Predictions of a model fitted to DFT for possibly hypothetical materials (not calculations):

ML-r2SCAN+rVV10 with HSE06 band edges run on P-3m1 Nd2O2Se(01-11) on Pbca HfO2(010) (remark: 4f levels left out) finished: valence band offset of Nd2O2Se with respect to HfO2 = 2.4 eV
ML-r2SCAN+rVV10 with HSE06 band edges run on R-3c AlF3 (10-14) on Fm-3m KCl (110) finished: valence band offset of AlF3 with respect to KCl = -4.0 eV
ML-r2SCAN+rVV10 with HSE06 band edges run on Fm-3m SrCl2 (111) on I-42d SiO2 (100), fit 2 finished: valence band offset of SrCl2 with respect to SiO2 = 1.6 eV
ML-r2SCAN+rVV10 with HSE06 band edges run on C2/m Al2O3 (100) on Pm-3m BaSnO3 (110) finished: valence band offset of Al2O3 with respect to BaSnO3 = 0.7 eV
ML-r2SCAN+rVV10 with HSE06 band edges run on P21/m HfS3 (001) on Fm-3m K2Pt (111) finished: valence band offset of HfS3 with respect to K2Pt = -1.5 eV
ML-r2SCAN+rVV10 with HSE06 band edges run on Fm-3m BaF2 (111) on Fd-3m C (110) finished: valence band offset of BaF2 with respect to C = -2.9 eV
ML-r2SCAN+rVV10 with HSE06 band edges run on Pnma La2TiO5 (001) on Fd-3m Y2Ti2O7 (110) finished: valence band offset of La2TiO5 with respect to Y2Ti2O7 = 0.2 eV
ML-r2SCAN+rVV10 with HSE06 band edges run on F-43m GaP(110) on Fm-3m NaI(110) finished: valence band offset of GaP with respect to NaI = 1.4 eV
ML-r2SCAN+rVV10 with HSE06 band edges run on R-3 ZnPtF6 (01-12) on P63mc GaN (10-10) finished: valence band offset of ZnPtF6 with respect to GaN = -1.8 eV
ML-r2SCAN+rVV10 with HSE06 band edges run on Pnma SrV2O6(001) on I23 Bi12GeO20(110) finished: valence band offset of SrV2O6 with respect to Bi12GeO20 = -1.3 eV
ML-r2SCAN+rVV10 with HSE06 band edges run on Fm-3m RbCl(100) on P4/nmm BiOF(001) finished: valence band offset of RbCl with respect to BiOF = 0.1 eV
ML-r2SCAN+rVV10 with HSE06 band edges run on Fddd BaAu2P4 (001) on Fm-3m Rb2Se (110) finished: valence band offset of BaAu2P4 with respect to Rb2Se = 1.1 eV